Compound & Space group & System & Method & Remark & Result \\
\hline
Y$_2$Hf$_2$O$_5$Se$_2$ & I4/mmm & Se-site N & ML-HSE & further charges may be stable & (−1/0) level relative to the valence band maximum 0.60 eV \\
(100) Ge$_2$VO$_4$ surface & Fdd2 & - & ML-r²SCAN & - & specific surface energy 0.33 J m-2 \\
Hf$_5$Ge$_3$/AlAs (001) contact & - & - & ML-r²SCAN & - & interfacial energy 0.64 J m-2 \\
CsLi$_6$PO$_6$ & R$\bar{3}$m & - & ML-r²SCAN & - & average LTC at room temperature excluding isotope scattering, from r2SCAN Boltzmann transport calculations 5.5 W m⁻¹ K⁻¹ \\
glassy B$_{0.38}$Ti$_{0.34}$Zr$_{0.28}$O$_{1.81}$ & - & - & ML-r2SCAN+rVV10 & a learned potential made the glass & mass density (ρ) 3.80 g/cm3 \\
AlInN$_2$ (100) [Pmc2$_1$] [wurtzite (11-20)] with a CuSe$_2$ (010) [Pnnm] overlayer & - & - & ML-r2SCAN+rVV10 & this method failed a lab check & work per unit area to separate the interface into two free surfaces 1.06 J m-2 \\
Sc2Ti4Bi2Se7S7 & P-1 & - & ML-HSE06, on the structure from r2SCAN+rVV10 & - & ε$_∞$ (HSE06) 11.3 \\
kesterite-type CuZn$_2$InS$_4$ & - & carriers: holes & ML-HSE06 with spin-orbit coupling where it matters, averaged at 300 K & - & HSE06 mean hole effective mass m$_h$* 1.04 m0 \\
Li3AlTiO5 & Pna21 & - & ML-HSE & - & estimated energy gap 5.83 eV \\
GaNaTe2 & Fdd2, #43 & at 300 K & ML-r2SCAN+rVV10 & - & phonon thermal conductivity of the isotopically pure crystal 0.51 W m⁻¹ K⁻¹ \\
MoTe$_2$ monolayer contacted by ZrSiTe & - & - & ML-r2SCAN+rVV10 & - & unrelaxed W$_{sep}$ 0.29 J m-2 \\
RbCeTeS & P6$_3$/mmc & - & ML-r2SCAN+D4 & - & shear modulus μ 20.0 GPa \\
ZnBeTe2 & I-42d & - & ML-r2SCAN+rVV10 & - & average LTC at room temperature excluding isotope scattering, from r2SCAN Boltzmann transport calculations 18.6 W m⁻¹ K⁻¹ \\
AgGa$_3$Sb$_2$Te$_2$ & P$\bar{4}$m2 & at T = 300 K & ML-r2SCAN+rVV10 & - & phonon thermal conductivity of the isotopically pure crystal 3.18 W m⁻¹ K⁻¹ \\
Nb3Ga2 on Si(001) & - & - & ML-r²SCAN & - & interfacial energy 0.90 J m-2 \\
glassy Ge$_{0.16}$As$_{0.32}$Se$_{0.12}$S$_{0.4}$ & - & - & ML-r2SCAN+D3 & a learned potential made the glass & estimated band gap (tail states excluded) 1.89 eV \\